ML-HSE06 gives WO₂(TeO₃) (space group Cc, No. 9) a high-frequency dielectric constant ε_∞ of 4.62.

ML-r²SCAN and HSE06 predicts that Cu3AgP8 (space group P1) has a high-frequency dielectric constant ε_∞ of 11.8.

ML-HSE06 predicts that NaAuS2 (space group C2/c) has a high-frequency dielectric constant ε_∞ of 6.31.

ML-r2SCAN predicts that Cu₅ZnO₆ (space group C2/m, No. 12) has a high-frequency dielectric constant ε_∞ (r2SCAN) of 6.97.

ML-r2SCAN gives SrCaBi20O32 (space group Cmm2) a high-frequency dielectric constant ε_∞ (r2SCAN) of 5.50.

ML-HSE06 gives AgB26N27 (space group Cm) a high-frequency dielectric constant ε_∞ of 4.12.

ML-r2SCAN predicts that HfNbONS₂ (space group P2₁, No. 4) has a high-frequency dielectric constant ε_∞ (r2SCAN) of 9.4.

ML-HSE06 predicts that Ba₆Ca₃Sb₂As₄ (space group Pmc2₁, No. 26) has a high-frequency dielectric constant ε_∞ of 8.2.